# Properties predicted by machine learning for known or invented materials (not calculations)

With ML-r2SCAN+rVV10, we obtain for I-42d SiO2(101) on Fm-3m Fe3Al(110) (remark: this method failed a lab check) a W_sep of 2.47 J m⁻². With ML-r2SCAN+rVV10, we obtain for Re (0001) grown on InSe (0001) [P-6m2] (remark: this method failed a lab check) a W_sep of 1.11 J m⁻². Calculations on SrCl2 (111) grown on Th (111), coincidence cell 3 with ML-r2SCAN+rVV10 (remark: this method failed a lab check) yield a W_sep of 0.67 J m⁻². With ML-r2SCAN+rVV10, we obtain for P6422 TaSi2(0001) on Fm-3m NbN(100), fit 2 (remark: this method failed a lab check) a W_sep of 2.67 J m⁻².